Na2WBr6 (I4/m, tetragonal); ML-r2SCAN+U+rVV10; hole mass 3.3 m_e
potassium tribromide (Pnma, orthorhombic); ML-r2SCAN and r2SCAN+rVV10; static dielectric constant 7.6
amorphous Al36Si36Sc28 oxide; ML-DFT-HSE06 (remark: a learned potential made the glass); predicted gap with tail states 5.54 eV
NaCl(100)/TlI(010) heterostructure, coincidence cell 2; ML-r2SCAN+rVV10 with HSE06 band edges; valence offset (film less substrate) -2.40 eV
Sc5NS4 (I4/mmm), (116) surface; ML-DFT-r2SCAN; surface energy 0.71 J/m²
WC–Ge(111) interface; ML-DFT-r2SCAN; interface energy 2.55 J/m²
LiIrTl2H6 (P-1, triclinic); ML-DFT-r2SCAN; hole mass 1.00 m_e
HfNiBi (P21/m, monoclinic); ML-DFT-r2SCAN; resistivity at 300 K 51 μΩ cm
LaScO3–PbTiO3 heterointerface, strained to SrTiO3 (001); an ML model of a dielectric-dependent hybrid + SOC (remark: this method failed a lab check); hole barrier from the first layer into the second -1.06 eV
Sc4GeS3 (Cmmm, orthorhombic); ML-DFT-r2SCAN; predicted band gap 0.00 eV
amorphous 64GeO2–36TiO2 (mol%); ML-DFT-r2SCAN (remark: a learned potential made the glass); static dielectric constant 9.5
ZnFe2P12 (Pbcn, orthorhombic), Fe monovacancy, optimal growth conditions for forming the defect; ML-r2SCAN with HSE06 band edges (remark: further charges may be stable); formation energy with Fermi level in mid gap 2.68 eV
β-Ga2O3/β-Al1.25In0.5Ga0.25O3 on β-Al0.25Ga1.75O3(010); an ML model of a dielectric-dependent hybrid + SOC (remark: this method failed a lab check); hole barrier from the first layer into the second 0.12 eV
Mn3Ni6Se6S8 (R-3m, rhombohedral); ML-DFT-PBEsol; resistivity at 300 K 82 μΩ cm
Sn3O2F2 (Pnma, orthorhombic); ML-DFT-r2SCAN; predicted band gap 2.26 eV
Y2CuGe (Amm2); ML-DFT-r2SCAN; formation energy -0.67 eV per atom